crystalline HfSiC2/a-Al2O3 gate stack, with 7 interfacial O atoms per nm² by ML-r2SCAN (remark: a learned potential made the glass) => unrelaxed work of separation 1.9 J/m²
Tl3Co/a-ZrO2 gate stack, with 2 interfacial O atoms per nm² by ML-r2SCAN (remark: a learned potential made the glass) => unrelaxed work of separation 1.2 J/m²
Cd3Pd on amorphous HfO2 by ML-r2SCAN (remark: a learned potential made the glass) => unrelaxed work of separation 0.7 J/m²
crystalline Cr3Al/a-HfSiO4 gate stack by ML-r2SCAN (remark: a learned potential made the glass) => unrelaxed work of separation 1.7 J/m²
crystalline Hf3TiC4/a-HfSiO4 gate stack by ML-r2SCAN (remark: a learned potential made the glass) => unrelaxed work of separation 1.2 J/m²
crystalline MoPtN2 on amorphous Al2O3 with 2 O/nm² between them by ML-r2SCAN (remark: a learned potential made the glass) => unrelaxed work of separation 2.4 J/m²
crystalline Hf3TaN4/a-HfO2 gate stack by ML-r2SCAN (remark: a learned potential made the glass) => unrelaxed work of separation 1.4 J/m²
BiCu/a-SiO2 gate stack by ML-r2SCAN (remark: a learned potential made the glass) => unrelaxed work of separation 0.0 J/m²
crystalline MoAlC2 on amorphous ZrO2 by ML-r2SCAN (remark: a learned potential made the glass) => unrelaxed work of separation 2.7 J/m²
PtZn on amorphous Al2O3 by ML-r2SCAN (remark: a learned potential made the glass) => unrelaxed work of separation 1.3 J/m²
largely disordered AuPb/a-Al2O3 gate stack, with 7 interfacial O atoms per nm² by ML-r2SCAN (remark: a learned potential made the glass) => unrelaxed work of separation 2.2 J/m²
OsTc/a-ZrO2 gate stack by ML-r2SCAN (remark: a learned potential made the glass) => unrelaxed work of separation 2.6 J/m²
CdZn/a-SiO2 gate stack by ML-r2SCAN (remark: a learned potential made the glass) => unrelaxed work of separation 0.1 J/m²
crystalline W3HfN4 on amorphous Al2O3 with 7 O/nm² between them by ML-r2SCAN (remark: a learned potential made the glass) => unrelaxed work of separation 3.4 J/m²
GaLa/a-HfO2 gate stack, with 7 interfacial O atoms per nm² by ML-r2SCAN (remark: a learned potential made the glass) => unrelaxed work of separation 3.2 J/m²
Tc3Ir/a-HfO2 gate stack, with 2 interfacial O atoms per nm² by ML-r2SCAN (remark: a learned potential made the glass) => unrelaxed work of separation 2.6 J/m²